One useful number: the samarium manganese indium oxide Sm$_3$MnInO$_7$ has an ML-estimated melting point of 1993 kelvins.